Machine-learning estimates, not calculations

| Compound | Symmetry | System | Theory | Remark | Transition level ε(0/−1) measured from the VBM [eV] |
|---|---|---|---|---|---|
| cubic MgO | Fm-3m, No. 225 | titanium-phosphorus pair (Ti(Mg)–P(O)) | ML-HSE06 | shallow levels aren't counted | 5.72 |